Compound  Symmetry  Theory  Remark  Result
Cd3Cs2F12Ir  R-3m  ML-r2SCAN meta-GGA  -  conduction-band effective mass 21.0 m_e
TaON (100) with a ZnAl2O4 (100) overlayer  -  ML-r2SCAN+rVV10 with HSE06 band edges  -  valence band offset ΔEv (positive if lower in TaON) -1.39 eV
β-Al0.25In0.25Ga1.5O3/β-(AlxGa1−x)2O3 (x = 0.75) heterojunction, pseudomorphic on β-Al0.75Ga1.25O3(−201)  -  an ML model of a dielectric-dependent hybrid with spin–orbit coupling  this method failed a lab check  valence band offset ΔEv (positive if lower in β-Al1.5Ga0.5O3) 0.58 eV
ClGdO4S (10-1) surface  P21/c  ML-r2SCAN meta-GGA  -  ionization potential (IP) 8.11 eV